ML estimates.

ML-r2SCAN+rVV10 predicts that a neutral Se vacancy in Cu2ZnSnTeSe3 (P1) (Se-rich) has an E$_{f}$ of 1.98 eV.
ML-HSE predicts that a neutral missing S atom (VS) in ordered AgInTe$_{0.5}$S$_{1.5}$ (C2) (S-rich) has an E$_{f}$ of 1.92 eV.
ML-r²SCAN gives a neutral missing Sr atom (VSr) in strontium metaniobate (Pbam) (Sr-rich) an E$_{f}$ of 10.63 eV.
ML-r²SCAN predicts that a neutral missing N atom ($\mathrm{Va_{N}}$) in Hf$_{2}$Zr$_{4}$TiV$_{2}$Pt$_{3}$N$_{3}$ (P4/mmm) (N-rich) has an E$_{f}$ of 4.20 eV.
ML-r²SCAN gives a neutral N vacancy in Ti2CaN (Cmcm) (N-rich) an E$_{f}$ of 4.57 eV.
ML-r²SCAN gives a neutral missing S atom (VS) in rubidium tetrathiophosphate (Pnma) (S-rich) an E$_{f}$ of 1.98 eV.
ML-r2SCAN+rVV10 predicts that a neutral In vacancy in Al6Tl3InAs10 (P21212) (In-rich) has an E$_{f}$ of 3.32 eV.
ML-r²SCAN gives a neutral missing S atom (VS) in Li$_{2}$Nb$_{3}$S$_{4}$ (P$\bar{1}$) (S-rich) an E$_{f}$ of 4.00 eV.
ML-r²SCAN gives a neutral vacant magnesium site (VMg) in Mg4Rh2Pr (I4/mmm) (Mg-rich) an E$_{f}$ of 1.49 eV.
ML-r²SCAN gives a neutral missing O atom (VO) in strontium lutetium oxide (Pnma) (O-rich) an E$_{f}$ of 7.15 eV.
ML-r2SCAN+rVV10 gives a neutral missing Zn atom (VZn) in Rb$_{4}$In$_{3}$Zn (Pmm2) (Zn-rich) an E$_{f}$ of 0.46 eV.
ML-r²SCAN gives a neutral Si vacancy in LaZnSi (P63/mmc) (Si-rich) an E$_{f}$ of 2.71 eV.